Predictions of a model fitted to DFT for possibly hypothetical materials

We ran ML-r2SCAN on La2MgPd9 (#123) and found that its shear modulus is 41.2 GPa.